crystal  symmetry  system  method  remark  ε(+/0) − E_v [eV]
Y3ONS2  C2/m  Cl on S's site  ML-HSE06  further charges may be stable  3.19
Sc2S3  Fddd  F replacing S  ML-HSE06  further charges may be stable  2.00